Surrogate-model predictions for possibly hypothetical materials:

With ML-DFT-r2SCAN, we obtain for LaTiPt$_2$Zn (C2/m) an E$_{form}$ of -0.93 eV/atom. With ML-HSE06+D3, we obtain for Lu2SeF4 (R-3m) an E$_{form}$ of -3.79 eV/atom.